Surrogate-model predictions

According to ML-HSE06, the +2 state of interstitially diffusing Co in rutile TiO2 has a migration barrier of 0.9 eV.

At the ML-r2SCAN level, substitutional Y on the Mg sublattice diffusing with a Mg vacancy with charge -1 in MgO (rock-salt) shows a hopping barrier for long-range diffusion of 2.81 eV.